IIRC the ML-estimated forbidden gap of Si0.9Tl0.1 is around 0.62 electron-volts.